Properties predicted by machine learning for materials that may not exist (not calculations).

ML-HSE06 predicts that As on Se's site in K2GeSe3 [P-1] (remark: further charges may be stable) has a transition level above valence band (+1/0) of 0.9 eV.